Machine-learning estimates, not calculations

surrogate HSE06 predicts that a nearest-neighbor pair of a Be atom at an interstitial site and S on the C site in 3C-SiC in F-43m (remark: shallow levels aren't counted) has a +2/+1 level, VBM-referenced of 2.2 eV.
ML-estimated HSE06 predicts that a nearest-neighbor pair of Be in place of one Al atom and As on the N site in 2H-AlN has a neutral-state association energy of 1.89 eV.
ML-estimated HSE06 gives N on the O site beside Mg in place of one Be atom in wurtzite BeO a binding energy (positive if they attract) (Mg_Be(0) + N_O(+1) → Mg_Be–N_O(+1)) of 0.51 eV.
ML-estimated HSE06 gives interstitial Cl next to interstitial F in zinc-blende InP a binding energy for all-neutral constituents of 1.53 eV.
ML-estimated HSE06 gives the first-neighbour pair formed by the La_Zr substitutional defect and Sr on the Zr sublattice in Hf0.5Zr0.5O2 in hafnia's polar orthorhombic form, with Hf and Zr in alternate (001) planes a binding energy (positive if they attract) (Fermi level at mid-gap) of -0.28 eV.
ML-predicted HSE06 gives a nearest-neighbor pair of a Ga_Sn substitution and Ba replacing a Sn atom in rutile SnO2 a charge-conserving binding energy for Ba_Sn(0) + Ga_Sn(0) → Ba_Sn–Ga_Sn(0) of 1.39 eV.
surrogate r2SCAN gives Mo in interstitial configuration carrying total charge 0 in GaN in P63mc (wurtzite) a long-range migration barrier of 2.27 eV.
ML-estimated HSE06 predicts that the C_i-Cr_i complex in anatase TiO2 in I41/amd has a binding energy (positive if they attract) (C_i(-1) + Cr_i(0) → C_i–Cr_i(-1)) of 1.17 eV.